monoclinic CaMo3O12Rb4 [P2/c] was studied in ML-r²SCAN, where its formation energy equals -2.38 eV per atom.

Within ML-r2SCAN+rVV10 with HSE06 band edges, the zirconium silicate (100)/antimony(0001) interface is found to have an electron barrier of 2.04 eV.

the interface between MoIr and zinc oxide (10-10) was studied in ML-r2SCAN with HSE06 band edges (remark: this method failed a lab check), where its electron barrier equals 0.04 eV.

Pt3Cr on amorphous Al2O3 was studied in ML-r²SCAN (remark: a learned potential made the glass), where its unrelaxed work of separation equals 1.62 J/m².

CsNbI6 [C2/c] was studied in ML-r2SCAN+U+rVV10 (remark: without LO-TO splitting), where its highest zone-center phonon equals 197 cm⁻¹.

Within ML-r2SCAN, quasi-harmonic to first order, CaZrAl6Au4 [C2/m] is found to have a mean linear thermal expansion at 300 K by r2SCAN of 11.5 10⁻⁶/K.

the GaAs0.375P0.625/InAs0.375Sb0.625 heterojunction, strained to GaAs (001) was studied in ML-HSE06 with spin–orbit coupling (remark: this method failed a lab check), where its electron barrier from the first layer into the second equals -0.67 eV.

crystalline Re3Ni on amorphous HfSiO4 with 2 O/nm² between them was studied in ML-r²SCAN (remark: a learned potential made the glass; this method failed a lab check), where its effective work function equals 4.83 eV.